Learned estimates of DFT results (not simulated directly).

Calculations on hexagonal Ba3Fe2RhO9 (barium iron rhodium oxide) (space group P63mc, #186) with ML-HSE06 hybrid DFT yield an electronic dielectric constant of 7.7. Calculations on tetragonal Sr4LaW2N5O4 (space group P-4, #81) with ML-HSE06 hybrid DFT yield an electronic dielectric constant of 4.4. Calculations on tetragonal LaAgOS (lanthanum silver oxysulfide) (space group P4/nmm, #129) with ML-HSE06 hybrid DFT yield an electronic dielectric constant of 5.8. Calculations on trigonal GaAgP8O18 (space group P-3, #147) with ML-r2SCAN+U and HSE06 yield an electronic dielectric constant of 2.7. With ML-r2SCAN meta-GGA, we obtain for orthorhombic LiSr4SiS4 (space group Pban, #50) a r2SCAN-calculated ε_inf of 5.1. Calculations on triclinic YOF (yttrium oxide fluoride) (space group P-1, #2) with ML-HSE06 hybrid DFT yield an electronic dielectric constant of 3.0. Calculations on orthorhombic Ca2InSbN4 (space group Pmn21, #31) with ML-HSE06 hybrid DFT yield an electronic dielectric constant of 5.2. With ML-r2SCAN meta-GGA, we obtain for monoclinic CdPbSe2 (cadmium lead selenide) (space group Pm, #6) an electronic dielectric constant of 10. Calculations on tetragonal Cd4Cu8Si9Ge3S32 (space group P-4, #81) with ML-HSE06 hybrid DFT yield an electronic dielectric constant of 5.7. Calculations on tetragonal AgAlSnSe4 (silver aluminum tin selenide) (space group I-4, #82) with ML-HSE06 hybrid DFT yield an electronic dielectric constant of 6.5. With ML-r2SCAN and r2SCAN+rVV10, we obtain for tetragonal LiAgHgI4 (lithium silver mercury iodide) (space group I-42d, #122) an electronic dielectric constant of 4.6. With ML-HSE06 hybrid DFT, we obtain for cubic Ba2ZrSnO6 (barium zirconium tin oxide) (space group Fm-3m, #225) an electronic dielectric constant of 4.1. With ML-r2SCAN and r2SCAN+rVV10, we obtain for trigonal HgS (mercuric sulfide) (space group P3221, #154) an electronic dielectric constant of 7.5. With ML-HSE06 hybrid DFT, we obtain for brownmillerite Sr2Fe2O5 (space group Pbcm, #57) an electronic dielectric constant of 4.4. Calculations on BiPO4 (space group Pbcn) with ML-r2SCAN meta-GGA yield a r2SCAN-calculated ε_inf of 4.1. With ML-r2SCANh, we obtain for tetragonal NiPdPt8S10 (nickel palladium platinum sulfide) (space group P42/mmc, #131) an electronic dielectric constant of 11. With ML-HSE06 hybrid DFT, we obtain for hexagonal Au3MgAlS7 (gold magnesium aluminum sulfide) (space group P63, #173) an electronic dielectric constant of 6.3. With ML-HSE06 hybrid DFT, we obtain for tetragonal SnGe2O4 (space group P42/mbc, #135) an electronic dielectric constant of 4.4. Calculations on monoclinic RbAuCl4 (rubidium tetrachloroaurate(III)) (space group C2/c, #15) with ML-r2SCAN meta-GGA yield an electronic dielectric constant of 3.2. Calculations on tetragonal YVSe4 (yttrium vanadium selenide) (space group I41/amd, #141) with ML-HSE06 hybrid DFT yield an electronic dielectric constant of 8. Calculations on orthorhombic Ba4ZnSn2N6 (barium zinc tin nitride) (space group Fddd, #70) with ML-HSE06 hybrid DFT yield an electronic dielectric constant of 5.8. With ML-r2SCAN+rVV10 and PBEsol+U, we obtain for orthorhombic Sr9Bi2Te6 (strontium bismuth telluride) (space group Cmcm, #63) an electronic dielectric constant of 7.1. Calculations on monoclinic SrPbO2 (strontium lead oxide) (space group P21/m, #11) with ML-r2SCAN meta-GGA yield an electronic dielectric constant of 4.6. Calculations on CaSeO3 (space group R3c) with ML-HSE06, on the structure from r2SCAN yield an electronic dielectric constant of 3.0. With ML-r2SCAN meta-GGA, we obtain for Li4Na5CuCd4In10S24 (space group P-4) a r2SCAN-calculated ε_inf of 5.0. With ML-r2SCAN meta-GGA, we obtain for hexagonal YScCS (space group P63mc, #186) a r2SCAN-calculated ε_inf of 12. Calculations on monoclinic SrNdGaGeO6 (space group P21, #4) with ML-r2SCAN meta-GGA yield a r2SCAN-calculated ε_inf of 4.2. Calculations on La3ScSe6 (space group R-3) with ML-r2SCAN meta-GGA yield a r2SCAN-calculated ε_inf of 6.3. With ML-HSE06 hybrid DFT, we obtain for orthorhombic Pr2PdO4 (praseodymium palladium oxide) (space group Cmce, #64) an electronic dielectric constant of 5.2. With ML-r2SCAN and r2SCAN+rVV10, we obtain for orthorhombic RbMgAuS2 (rubidium magnesium gold sulfide) (space group Cmme, #67) an electronic dielectric constant of 4.5. With ML-HSE06 hybrid DFT, we obtain for cubic CsF (caesium fluoride) (space group Fm-3m, #225) an electronic dielectric constant of 2.2. Calculations on hexagonal AsSe (arsenic monoselenide) (space group P63/mmc, #194) with ML-r2SCAN meta-GGA yield a r2SCAN-calculated ε_inf of 17.